ML estimates for possibly hypothetical materials (not first-principles results):

AlNbTiC (P3̄m1, no. 164); ML-r2SCAN; unscreened plasma frequency ω_p from the r²SCAN functional 3.06 eV